# Surrogate-model predictions (not calculations)

Q: What does ML-r²SCAN give for SrAl2Se2S2 [Cccm]?
A: The hole mass (along c) is 1.35 m_e.

Task: estimate the ML-r2SCAN+rVV10 result for Rb3Li2Nb3AlTl7Se16 [I-42m, #121].
Answer: hole mass (along c) 2.01 m_e

Q: What does ML-r2SCAN+rVV10 give for AgZnInTe3 [Cm]?
A: The hole mass (along c) is 0.66 m_e.

Task: estimate the ML-r2SCAN+rVV10 result for Fr9KRb2Li6Sb6 [P3m1, #156].
Answer: hole mass (along c) 6.5 m_e

Q: What does ML-r2SCAN+U give for SrMn2V2O8 [Cc]?
A: The hole mass (along c) is 10.1 m_e.

Q: What does ML-r2SCAN+rVV10 give for Na2HgTe2 [I-42d]?
A: The hole mass (along c) is 0.56 m_e.

Task: estimate the ML-r²SCAN result for Cs2CeReF11 [Cmcm, #63].
Answer: hole mass (along c) 31 m_e

Task: estimate the ML-r²SCAN result for Mo2O4(As2O7) [Pnma].
Answer: hole mass (along c) 13.3 m_e

Task: estimate the ML-r²SCAN result for AgSnAlO4 [Imma].
Answer: hole mass (along c) 3.9 m_e

Task: estimate the ML-r2SCAN+U+rVV10 result for Rb5MnCl8 [Cmmm, #65].
Answer: hole mass (along c) 6.6 m_e

Q: What does ML-r2SCAN+rVV10 give for ordered BaTe0.8S0.2 [Immm, #71]?
A: The hole mass (along c) is 1.16 m_e.

Q: What does ML-r2SCAN+rVV10 give for Cu2Al2SeS3 [C2, #5]?
A: The hole mass (along c) is 1.17 m_e.

Task: estimate the ML-r2SCAN+rVV10 result for Rb3CdGe2Br9 [P-3m1, #164].
Answer: hole mass (along c) 0.38 m_e

Q: What does ML-r²SCAN give for Fr6PuAm3Ag2F24 [Cm]?
A: The hole mass (along c) is 17.3 m_e.

Q: What does ML-r2SCAN+rVV10 give for Sr2CdP2 [Cmc21]?
A: The hole mass (along c) is 1.25 m_e.

Q: What does ML-r2SCAN+U give for CoAl2SnO6 [R3]?
A: The hole mass (along c) is 11.0 m_e.

Task: estimate the ML-r²SCAN result for KBa2As2Pb2ClO5 [P-1, #2].
Answer: hole mass (along c) 1.81 m_e

Q: What does ML-r²SCAN give for AgU2RuO6 [R3, #146]?
A: The hole mass (along c) is 8.3 m_e.

Q: What does ML-r2SCAN+rVV10 give for C14H10F2Cu2B4 [P21/c]?
A: The hole mass (along c) is 4.8 m_e.

Q: What does ML-r2SCAN+U+rVV10 give for PbTcF6 [P-31m, #162]?
A: The hole mass (along c) is 8.4 m_e.

Q: What does ML-r²SCAN give for RbNa2P [Pmmn, #59]?
A: The hole mass (along c) is 7.5 m_e.

Task: estimate the ML-r²SCAN result for Pr2Mn2NiPtO12 [P321, #150].
Answer: hole mass (along c) 5.7 m_e

Q: What does ML-r2SCAN+U+rVV10 give for ZrTaI6 [C2/m, #12]?
A: The hole mass (along c) is 2.39 m_e.

Q: What does ML-r2SCAN+rVV10 give for LaPoBr [Pmmn, #59]?
A: The hole mass (along c) is 4.7 m_e.